Machine-learning estimates, not calculations

estimated r2SCAN predicts that Hf interstitial [0] in Ge (diamond-cubic) has a migration barrier of 1.77 eV.

ML-predicted HSE06 predicts that the Br interstitial [-1] in Cu2O (Pn-3m) (cuprite) has a rate-limiting migration barrier of 0.25 eV.

ML-estimated r2SCAN predicts that the +2 state of Ge atom at an interstitial site in wurtzite BeO has a migration enthalpy of 1.4 eV.

estimated r2SCAN gives Ag on interstitial sites in charge state +2 in bixbyite Sc2O3 a long-range migration barrier of 1.51 eV.

ML-HSE06 gives Cu atom at an interstitial site with charge -1 in HfO2 (monoclinic) a migration energy of 2.03 eV.

ML-estimated r2SCAN gives Te on O moving with a neighbouring V_O in charge state -2 in θ-Al2O3 an energy barrier for diffusion (excluding formation) of 4.57 eV.

ML-estimated r2SCAN gives tantalum hopping via vacancies in Si (Fd-3m) (diamond-cubic, on Si's site, paired with a vacancy of Si, charge 0) a migration barrier of 2.32 eV.

ML-predicted r2SCAN gives the +2 state of Ba_Si–V_Si pair in SiC (F-43m) (3C) a rate-limiting migration barrier of 5.81 eV.

estimated DFT-r2SCAN gives vanadium interstitial migration in aluminium arsenide (doubly positive) a migration barrier of 1.66 eV.

surrogate HSE06 predicts that interstitially diffusing Si carrying total charge +2 in GaP (F-43m) (zinc-blende) has a kinetic barrier to long-range diffusion of 1.25 eV.

surrogate HSE06 gives N migration by the interstitial mechanism in CaF2 (Fm-3m) (fluorite-type, charge +3) a long-range migration barrier of 1.05 eV.